Machine-learned estimates follow: all values approximate what the named method would give, and none is a calculation or measurement. Some random noise has been added.

For a sodium–selenium defect pair (Na$_\text{i}$–Se$_\text{Ge}$) in zinc-blende Si$_{0.5}$Ge$_{0.5}$ (F-43m, alloy in an ordered configuration), the ML-predicted HSE06 hybrid DFT binding energy of the complex (neutral defects, energy released on pairing) is 0.8 eV.
Going by ML-predicted HSE06 hybrid DFT, the E_bind (positive if bound) for neutral pair from neutral constituents for a substitutional Bi impurity at the Si site next to a substitutional Li impurity at the Si site (Bi(Si)–Li(Si)) in zinc-blende SiGe (an ordered alloy) should be 1.21 eV.
The ML-predicted HSE06 hybrid DFT binding energy (> 0 is attractive) for neutral pair from neutral constituents for S on Ge's site next to interstitial Au in diamond-cubic Ge (Fd-3m) is about 1.43 eV.
Here the full dissociation energy (cost of separating the cluster into a vacancy and individual dopants, all neutral) for the vacancy-centred SiAs2V cluster in Ge (germanium) is given by ML-predicted HSE06 hybrid DFT as 2.9 eV.
ML-predicted HSE06 hybrid DFT binding energy of the complex for neutral pair from neutral constituents (energy cost of separating the pair) for the complex formed by Hf replacing Si and Re replacing Ge in zinc-blende Si0.5Ge0.5 (compositionally ordered alloy): 1.2 eV.
Turning to the complex formed by a vanadium substitutional and Sc at an interstitial site in diamond cubic Si, the ML-predicted HSE06 hybrid DFT binding energy (positive if they attract) (between neutral defects) amounts to 1.78 eV.
The short answer is that the ML-predicted HSE06 hybrid DFT E_b (neutral defects, energy released on pairing) for a defect pair of a vanadium interstitial defect and a substitutional Ag dopant in Si-I is 1.8 eV.
Note that the ML-predicted HSE06 hybrid DFT binding energy (positive if they attract) (between neutral defects) for Fe on Si's site next to Pt on Si's site in diamond cubic Si (Fd-3m) is 0.8 eV.
The overall binding energy that ML-predicted HSE06 hybrid DFT assigns to a monovacancy with one As and two Al substituted in its first shell in germanium (remark: all defects neutral) is 2.82 eV.
The ML-predicted HSE06 hybrid DFT result for the binding energy (neutral pair from neutral constituents, positive means attraction) of vanadium at an interstitial site neighboring Zn at an interstitial site in diamond-cubic germanium is 1.38 eV.
Based on ML-predicted HSE06 hybrid DFT, the pairing energy for neutral pair from neutral constituents (energy cost of separating the pair) for the Y_Si–Sr_Si pair in Si is estimated at 2.2 eV.
The capture energy (drop in energy on adding one neutral interstitial to the neutral cluster) for Sc at an interstitial site added to the In3V complex in diamond cubic Si, according to ML-predicted HSE06 hybrid DFT, is about 1.9 eV.
